Predictions of a model fitted to DFT for materials that may not exist (not calculations):

| formula | theory | remark | ideal work of separation [J m-2] |
|---|---|---|---|
| film of RuAl (110) on Sb2O3 (100) | ML-r²SCAN+rVV10 | this method failed a lab check | 0.8 |
| film of Au (111) on ZrC (110) | ML-r²SCAN+rVV10 | this method failed a lab check | 3.0 |
| film of Ba (110) on MoN (10−10) | ML-r²SCAN+rVV10 | this method failed a lab check | 1.9 |
| Sn(100) on V2O5(001) (shcherbinaite structure) | ML-r²SCAN+rVV10 | this method failed a lab check | 0.7 |
| film of Ag (111) on α-cristobalite-structured SiO2 (001) | ML-r²SCAN+rVV10 | this method failed a lab check | 1.3 |
| film of CoAl (110) on ZnTiO3 (10−14) | ML-r²SCAN+rVV10 | this method failed a lab check | 1.5 |
| CuZn(110) on Ni2Si(210) (Co2Si structure) | ML-r²SCAN+rVV10 | this method failed a lab check | 3.2 |
| film of W (110) on W2C (101) | ML-r²SCAN+rVV10 | this method failed a lab check | 5.0 |
| film of Ba (110) on YB2 (10−11) | ML-r²SCAN+rVV10 | this method failed a lab check | 1.4 |
| film of Os (0001) on BeO (10−10) | ML-r²SCAN+rVV10 | this method failed a lab check | 0.9 |
| film of Cr (110) on Ca-ended CaSnO3 (010) | ML-r²SCAN+rVV10 | this method failed a lab check | 1.4 |
| Re(0001) on TiSi(001) (FeB structure) | ML-r²SCAN+rVV10 | this method failed a lab check | 4.1 |
| film of Al (111) on Ti2N (111) | ML-r²SCAN+rVV10 | this method failed a lab check | 2.4 |
| film of Ag (001) on Ti-ended Ti2SnC (0001) | ML-r²SCAN+rVV10 | this method failed a lab check | 3.3 |
| film of Ir (001) on WSi2 (110) | ML-r²SCAN+rVV10 | this method failed a lab check | 5.6 |
| film of Ni (001) on KCl (001) | ML-r²SCAN+rVV10 | this method failed a lab check | 0.5 |
| film of Ir (001) on MgCO3 (10−14) | ML-r²SCAN+rVV10 | this method failed a lab check | 0.7 |
| film of Bi (0001) on Pd2Si (11−21) | ML-r²SCAN+rVV10 | this method failed a lab check | 1.1 |
| film of Zr (0001) on N-ended tungsten carbide-structured TaN (10−12) | ML-r²SCAN+rVV10 | this method failed a lab check | 4.4 |
| film of Mo (110) on NiSi2 (110) | ML-r²SCAN+rVV10 | this method failed a lab check | 4.2 |
| film of CuAu (101) on ZrO2-ended BaZrO3 (001) | ML-r²SCAN+rVV10 | this method failed a lab check | 1.0 |
| Pb(111) on TiN(110) (rock salt structure) | ML-r²SCAN+rVV10 | this method failed a lab check | 1.7 |
| film of Ca (111) on Sr-ended SrMoO3 (001) | ML-r²SCAN+rVV10 | this method failed a lab check | 1.1 |
| film of Sn (100) on CaWO4 (001) | ML-r²SCAN+rVV10 | this method failed a lab check | 0.3 |